| Compound | Space group | Case | Functional | Remark | Result |
|---|---|---|---|---|---|
| As2YZn | #164 | - | ML-r²SCAN+rVV10 | - | formation energy -0.86 eV/atom |
| ordered Na1.5Li1.5InO3(01-12) surface | #148 | - | ML-r²SCAN | - | ionization energy 4.25 eV |
| fcc palladium | - | V in dilute solid solution | ML-r²SCAN | - | heat of solution from its element -1.54 eV |
| Hf4Ni3Pt9 | #187 | - | ML-r²SCAN | - | shear modulus 95 GPa |
| ordered Hf4.5Zr2.5Fe3Si5 | #2 | - | ML-r²SCAN | - | formation energy -0.70 eV/atom |
| C3NScSi3 | #6 | - | ML-r²SCAN | - | hole mass 1.01 m_e |
| CaMg15Si8 | #71 | Ca vacancy (V_Ca) diffusion, ion charge: 3, path: the easiest | ML-r²SCAN on a learned potential's paths | - | migration barrier 1.67 eV |
| ScH2 contact to AlGaN2 (10-10) | - | - | ML-r²SCAN | - | interface energy 0.20 J/m² |
| a-Sb0.35Te0.29Se0.36 | - | - | ML-r²SCAN with HSE06's shift | a learned potential made the glass; this method failed a lab check | predicted Tauc gap 0.92 eV |
| C6H16Ag2Cl4N2(0 0 1) surface | #14 | from the bulk band edges | ML-HSE06 | - | ionization energy 7.19 eV |
| hexagonal BeO (11-20)/cubic Cu2O (110) | - | - | ML-r²SCAN+rVV10 with HSE06 band edges | - | valence offset (film less substrate) -3.53 eV |
| ZrS2 monolayer/Au (110) interface | - | - | ML-r²SCAN+rVV10 with HSE06 band edges | this method failed a lab check | electron barrier 0.33 eV |
| crystalline PdYN2 gate on amorphous Al2O3, with 7 interfacial O atoms per nm² | - | - | ML-r²SCAN | a learned potential made the glass | unrelaxed work of separation 2.70 J/m² |
| amorphous Ra0.7Hf0.3O1.3 on InGaSb2 | - | - | ML-r²SCAN with hybrid band edges | a learned potential made the glass; this method failed a lab check | electron barrier 2.39 eV |
| BiO8P2Rb3(0001) surface | #164 | - | ML-r²SCAN | - | surface energy 0.25 J/m2 |
| Mo0.48Ga0.38Zr0.14 amorphous alloy | - | - | ML-r²SCAN | a learned potential made the glass | density 8.38 g/cm³ |
| bilayer of TaNi2S2 | - | - | ML-r²SCAN+rVV10 | this method failed a lab check | work of separation 0.379 J/m² |
| a-Ge0.23Si0.2As0.09Se0.08S0.4 | - | - | ML-r²SCAN+D3 | a learned potential made the glass | predicted gap without tail states 1.85 eV |
| FeO6SbSr2 | #2 | - | ML-HSE06, on the structure from r²SCAN+U | - | electronic permittivity 4.22 |
| BaTeO3 (barium tellurite) | #11 | Cl_O defect, under the most favorable growth conditions for the defect | ML-r²SCAN with HSE06 band edges | further charges may be stable | formation energy with Fermi level in mid gap 1.35 eV |
| Al3As2Mn2Ti7 | #6 | - | ML-r²SCAN, quasi-harmonic to first order | - | mean linear thermal expansion at 300 K by r2SCAN 10.3 10⁻⁶/K |
| Cs2SnTe3 | #36 | - | ML-r²SCAN+rVV10 | - | predicted band gap 1.14 eV |
| CuHgTm | #189 | - | ML-r²SCAN | - | plasma energy in r2SCAN 4.32 eV |
| Zn2Sb | C2/m | - | ML-r²SCAN | - | formation energy 0.06 eV/atom |